crystal	theory	remark	dens. [g cm⁻³]
48.1Ga₂O₃-45GeO₂-7Al₂O₃ glass (mol%)	ML-r2SCAN+rVV10	a learned potential made the glass	4.79